A fitted model's guesses for materials that may not exist

Within an ML model of a dielectric-dependent hybrid+SOC, a β-Al1.25In0.5Ga0.25O3/β-Al0.25In0.25Ga1.5O3 heterostructure on a (−201) β-Ga2O3 substrate (remark: this method failed a lab check) is found to have a valence band offset of β-Al1.25In0.5Ga0.25O3 with respect to β-Al0.25In0.25Ga1.5O3 of -0.03 eV.